Learned estimates of DFT results for real and hypothetical materials:

[ML-HSE06, on the structure from r2SCAN+rVV10] C22H10O4 in P-1: high-frequency dielectric constant (HSE06) = 3.62
[ML-r2SCAN] magnesium gold germanide Mg5Au4Ge in P4/mmm: average linear thermal expansion coefficient at 300 K = 20.3 ppm/K
[ML-r2SCAN] amorphous SiO2/HfO2 with an oxide layer of 50% Ga and 50% Tc (remark: a learned potential made the glass; this method failed a lab check; the HfO2 is largely crystalline): V_th shift = -0.064 V
[ML-r2SCAN with HSE06's shift] glassy (Sc0.81B0.19)2O3 (remark: a learned potential made the glass; this method failed a lab check): predicted Tauc optical gap = 5.53 eV
[ML-r2SCAN+rVV10] glassy Sb-S-Ge (21 at.% S and 19 at.% Ge, balance Sb) (remark: a learned potential made the glass): per-atom formation energy = 0.03 eV atom⁻¹
[ML-r2SCAN+rVV10 with HSE06 band edges] AlSb(110) on SiC2N4(110): valence band offset ΔE_v (positive if lower in SiC2N4) = 2.27 eV
[ML-r2SCAN+rVV10] glassy In-Zn-Ge-Sn-O (cation ratio In:Zn:Ge:Sn = 72:19:5:4) (remark: a learned potential made the glass): mass density = 6.59 g cm⁻³
[ML-r2SCAN+rVV10] barium strontium manganese arsenide Ba2Sr2MnAs4 in P-1: modulus of rigidity = 20.4 GPa
[ML-r2SCAN] In on top of AlAs(001): interface energy E_int = 0.42 J m-2
[ML-r2SCAN and HSE06] Ba2Cu(PO4)2 in C2/m: low-frequency dielectric constant = 6.7
[ML-RPBE] mercury titanium telluride HgTi5Te8 in C2/m, (20-1) surface: E_ads(H) from RPBE = 0.42 eV
[ML-r2SCAN+rVV10 with HSE06 band edges] Pm-3m ScAl3(100) on C2/m As2Te3(100) (remark: this method failed a lab check): Schottky barrier to the conduction band = 0.19 eV
[ML-PBEsol] intermetallic Nb3Cu4Ag2 in I4/mmm, (103) surface: workfunction = 4.32 eV
[ML-r2SCAN+rVV10] double-layer ScLiSe2S6 (remark: this method failed a lab check): energy per unit area required to separate the layers = 0.270 J m-2
[ML-r2SCAN] Ti8TcPtPb in Pm: modulus of rigidity = 55 GPa
[ML-r2SCAN with HSE06 band edges] SrScBS4 in P21, I_S defect (remark: further charges may be stable): (+/0) level relative to the valence band maximum = 2.60 eV
[ML-r2SCAN] Na2BiAsSe4 in P2/m: modulus of rigidity = 25.3 GPa
[ML-r2SCAN+rVV10] Cs2K2CaSnTe4 in P-1, temperature: 300: average lattice thermal conductivity κ_L at 300 K without isotope scattering (Boltzmann transport equation, r2SCAN) = 0.310 W/mK
[ML-r2SCAN+rVV10] RuAl(110) on Ta2C(0001) (anti-CdI2 structure) (remark: this method failed a lab check): reversible work per unit area to separate the interface into two free surfaces = 5.36 J m-2
[an ML model of a dielectric-dependent hybrid with spin–orbit coupling] β-(AlxGa1−x)2O3 (x = 0.625)/β-(AlxIn1−x)2O3 (x = 0.75) heterojunction on a (−201) β-Ga2O3 substrate (remark: this method failed a lab check): conduction band offset ΔE_c (positive if lower in β-Al1.25Ga0.75O3) = -0.03 eV
[ML-r2SCAN+rVV10] SiS2 in Ibam, (010) surface, from the bulk band edges: VBM depth below vacuum = 6.44 eV
[ML-r2SCAN+rVV10] Sr4NiSeS2 in R3m: formation enthalpy = -1.77 eV atom⁻¹
[ML-r2SCAN] Ba3La6In6Ag8Pd in Amm2: predicted E_g = 0.00 eV
[ML-r2SCAN+rVV10] potassium scandium telluride K3Sc4Te8 in C2/m: bulk modulus = 30.1 GPa